Machine-learning estimates for materials that may not exist.

ZnMnO2F2 (1 1 0) in P2/c, #13 was studied in ML-r²SCAN+U, where its specific surface energy equals 0.77 J m⁻². a-Si0.66B0.2Ge0.08Ti0.06Ox was studied in ML-r²SCAN+rVV10 (remark: a learned potential made the glass), where its mass per unit volume equals 2.31 g cm⁻³.